Estimates for ideal, clean interfaces

At the ML-predicted r2SCAN+rVV10 level, Fddd SrN6(001)/Fm-3m CrN(100) shows an interface separation energy of 0.83 J/m².
At the ML-predicted r2SCAN+rVV10 level, the interface between Ni(001) and W2C(111) (remark: this method has passed no lab check, and failed one on pairs that react) shows a work of interfacial separation per unit area of 4.24 J/m².
According to ML-predicted r2SCAN+rVV10, P6_3/mmc Nd(0001)/P6_3/mmc Sr(10-10) has an interface separation energy of 1.12 J/m².
At the ML-predicted r2SCAN+rVV10 level, I4/mmm SrGa4(112)/F-43m LuNiSb(100) (remark: this method failed a lab check: work of separation) shows an interface separation energy of 1.92 J/m².
According to ML-predicted r2SCAN+rVV10, I41/amd TiO2(112) on Fm-3m NaCl(110) has an interface separation energy of 0.32 J/m².
According to ML-predicted r2SCAN+rVV10, the interface between Pt3Sn(111) and WSi2(110) (remark: this method has passed no lab check, and failed one on pairs that react) has a work of interfacial separation per unit area of 3.62 J/m².
According to ML-predicted r2SCAN+rVV10, P6_3/mmc Ti2AlC(0001)/R-3c LaAlO3(0001) (remark: this method failed a lab check: work of separation) has an interface separation energy of 1.96 J/m².
At the ML-predicted r2SCAN+rVV10 level, the interface between Ir(001) and Ru-terminated RuSi(111) (remark: this method has passed no lab check, and failed one on pairs that react) shows a work of interfacial separation per unit area of 4.42 J/m².
At the ML-predicted r2SCAN+rVV10 level, Pnma IrSi(101)/Fm-3m PbTe(100) (remark: this method failed a lab check: work of separation) shows an interface separation energy of 1.12 J/m².
According to ML-predicted r2SCAN+rVV10, P-3m1 ZrS2(0001) on P4/mmm Ca3BN3(110) has an interface separation energy of 0.67 J/m².
According to ML-predicted r2SCAN+rVV10, the interface between Sr(001) and PtSi(111) (remark: this method has passed no lab check, and failed one on pairs that react) has a work of interfacial separation per unit area of 2.19 J/m².
According to ML-predicted r2SCAN+rVV10, R-3m Ge4As2Te7(0001) on Fm-3m Li2O(111) has an interface separation energy of 0.29 J/m².
At the ML-predicted r2SCAN+rVV10 level, Pm-3m MgAg(110)/I4/mcm CuAl2(211) shows an interface separation energy of 2.08 J/m².
At the ML-predicted r2SCAN+rVV10 level, the interface between Pt(001) and CoO-terminated PtCoO2(01−11) (remark: this method has passed no lab check, and failed one on pairs that react) shows a work of interfacial separation per unit area of 2.87 J/m².
At the ML-predicted r2SCAN+rVV10 level, Fm-3m YSe(100) on I4/mmm TiGa3(112) shows an interface separation energy of 1.36 J/m².
At the ML-predicted r2SCAN+rVV10 level, P63/mcm Nb5N6(0001) on P63/mmc MgMoN2(0001) (remark: this method failed a lab check: work of separation) shows an interface separation energy of 1.43 J/m².
According to ML-predicted r2SCAN+rVV10, Pm-3m TmAu(111)/P4_2/nmc Nb4O5(201) has an interface separation energy of 2.16 J/m².
At the ML-predicted r2SCAN+rVV10 level, P-4m2 AlGaAs2(001) [zincblende (100)]/Pnma Sb2Se3(100) shows an interface separation energy of 0.41 J/m².
At the ML-predicted r2SCAN+rVV10 level, Fm-3m HgF2(110)/Cc Cu2SiSe3(010) shows an interface separation energy of 1.81 J/m².
At the ML-predicted r2SCAN+rVV10 level, Pm-3m YMg(110) on Im-3m Fe(100) shows an interface separation energy of 3.14 J/m².
At the ML-predicted r2SCAN+rVV10 level, Pnma LaInO3(100) on P63/mmc LaSeF(10-12) shows an interface separation energy of 1.72 J/m².
According to ML-predicted r2SCAN+rVV10, C2/m Pt3Si(110)/I4_1/amd YSi2(001) has an interface separation energy of 3.66 J/m².
At the ML-predicted r2SCAN+rVV10 level, Pm-3m LiTl(100)/Pm-3m ThRh3(100) shows an interface separation energy of 3.04 J/m².
According to ML-predicted r2SCAN+rVV10, P6_3/mmc Ti3Al(10-10)/Fm-3m ScS(100) has an interface separation energy of 2.08 J/m².
At the ML-predicted r2SCAN+rVV10 level, P6/mmm MgB2(10-10)/Pna2_1 MgSiN2(010) (remark: this method failed a lab check: work of separation) shows an interface separation energy of 2.35 J/m².
According to ML-predicted r2SCAN+rVV10, Pb(111) on Sn-ended SrSnO3(010) (orthorhombic perovskite structure) (remark: this method failed a lab check: a work of adhesion's change between two substrates) has a work of interfacial separation per unit area of 0.94 J/m².
At the ML-predicted r2SCAN+rVV10 level, P6_3/mmc ZrNi3(10-10)/Fm-3m LaS(100) shows an interface separation energy of 2.42 J/m².
According to ML-predicted r2SCAN+rVV10, Fm-3m Co(110)/P6/mmm CoSn(20-21) has an interface separation energy of 3.13 J/m².
At the ML-predicted r2SCAN+rVV10 level, Amm2 KNbO3(100)/Immm RbO(001) shows an interface separation energy of 0.16 J/m².
According to ML-predicted r2SCAN+rVV10, P4/nmm NdSF(001)/R-3m Sr3P2O8(0001) has an interface separation energy of 0.44 J/m².
At the ML-predicted r2SCAN+rVV10 level, P-3m1 Ba5Nb4O15(0001) on C2/c Nb2O5(100) shows an interface separation energy of 0.65 J/m².
At the ML-predicted r2SCAN+rVV10 level, P-6m2 WN(10-10) on I4/mmm In(001) shows an interface separation energy of 1.13 J/m².